* Ti2Fe6B (Fm-3m): ML-r2SCAN 700–1350 nm absorption cross section per volume of a sphere in water in the small-particle limit 3.78 μm²/μm³
* SrAu8Rh4 (I4/mmm): ML-r2SCAN 700–1350 nm absorption cross section per volume of a sphere in water in the small-particle limit 4.89 μm²/μm³
* NiPdWGa (F-43m): ML-r2SCAN 700–1350 nm absorption cross section per volume of a sphere in water in the small-particle limit 5.41 μm²/μm³
* Zr3Rh2Al9 (Immm): ML-r2SCAN 700–1350 nm absorption cross section per volume of a sphere in water in the small-particle limit 4.15 μm²/μm³
* Sc3Au2Mg (P-3m1): ML-r2SCAN 700–1350 nm absorption cross section per volume of a sphere in water in the small-particle limit 8.33 μm²/μm³
* LaY2Al3 (P4/mmm): ML-r2SCAN 700–1350 nm absorption cross section per volume of a sphere in water in the small-particle limit 3.17 μm²/μm³
* MgCu4Si2 (R-3m): ML-r2SCAN 700–1350 nm absorption cross section per volume of a sphere in water in the small-particle limit 5.86 μm²/μm³
* Sc2Zr6N7 (Fm-3m): ML-r2SCAN 700–1350 nm absorption cross section per volume of a sphere in water in the small-particle limit 3.00 μm²/μm³